## tungsten molybdenum selenide (W3MoSe8) (space group P-6m2)
ML-r2SCAN results
transverse acoustic velocity: 2.08 km s⁻¹

## cesium rubidium zinc hydride (Cs3RbZn2H8) (space group P-3m1)
ML-r2SCAN shifted to the HSE06 gap results
photon energy at which the direct absorption coefficient reaches 1 μm⁻¹: 4.99 eV

## SbSe2 (space group P2_1/c), F_Se center, under the most favorable growth conditions for the defect
ML-r2SCAN+rVV10 with HSE06 band edges results
remark: further charges may be stable
formation energy (charge -1, Fermi level at VBM): 1.50 eV

## InCsBr2F2 (space group I4_1/a)
ML-r2SCAN+rVV10 results
me* in the ab plane: 0.54 m₀

## Ba4CoB12N12Se3S2 (space group C2/m)
ML-r2SCAN results
estimated electronic band gap Eg with SOC included: 0.74 eV

## barium calcium iron oxide (BaCa2Fe2O6) (space group I4/mmm)
ML-r2SCAN+U results
crystallographic density Dx: 4.70 g/cm^3

## YBS3 (space group P2_1/m), for T = 300 K
ML-r2SCAN+rVV10 results
heat-capacity-weighted anharmonic phonon linewidth as a percentage of frequency: 2.60

## manganese indium aluminum sulfide (MnInAlS4) (space group R3m)
ML-r2SCAN and r2SCAN+rVV10 results
birefringence Δn: 0.080

## intermetallic V3IrRu2 (space group C2/m)
ML-r2SCAN results
Fermi-level spin polarization magnitude: 9.3 %

## Cd4Ca4Ba4P7N (space group P1)
ML-r2SCAN+rVV10 and r2SCAN results
largest squared thickness coupling factor: 1.75 %

## Sr2Lu2Zn2Si2O11 (space group P4122)
ML-r2SCAN results
hole effective mass along the c axis: 3.8 m₀

## intermetallic La2PdGa3Sn4 (space group P-4m2)
ML-r2SCAN results
spectral width of the indefinite-permittivity range: 0.000 eV

## Sr3P2F (space group C2/c)
ML-r2SCAN+rVV10 shifted to the HSE06 gap results
real refractive index (589 nm): 2.77

## intermetallic Ca4Ag6Au3 (space group P4_2/mmc)
ML-r2SCAN results
reflectivity at 650 nm: 70.7 %

## barium strontium oxide (BaSr3O4) (space group C2/c), for T = 300 K
ML-r2SCAN results
100 × κC/(κP + κC): 9.8

## zirconium chromium germanide (Zr2Cr4Ge5) (space group Ibam)
ML-r2SCAN results
remark: probably metallic, and in good metals electrons carry most of the heat
κL,min: 1.03 W/m-K